ML-r²SCAN predicts that the (10-10) surface plane of BaB2O3F2 in P31m, no. 157 (from the bulk band edges) has a VBM depth below vacuum of 7.14 eV.

ML-r²SCAN gives the (001) surface of TlLaF4 in Pnma (from the bulk band edges) a VBM depth below vacuum of 6.07 eV.